| compound | symmetry | functional | interband ε$_2$ averaged over 800–2500 nm |
|---|---|---|---|
| LaMg$_4$Rh | P31m, no. 157 | ML-r2SCAN meta-GGA | 47.8 |